Estimates, from a fitted model

# ML-estimated formation enthalpy [eV/atom]
Na2ZrO3, -2.88
BeY₂GeN₄, -1.27
C₆S₂Cl₄, 0.02
HgGa₂O₄ (space group No. 227), -1.72
Ir₂Ca₂O₇, -1.85
InSiPd₂, -0.58
BaKF₃, -3.67
La₂Te₇O₁₅, -1.73